Machine-learning estimates for possibly hypothetical materials (not first-principles results):

compound; symmetry; method; shear modulus [GPa]
BiSc2F3; P6_3/mmc; ML-r²SCAN+rVV10; 28.1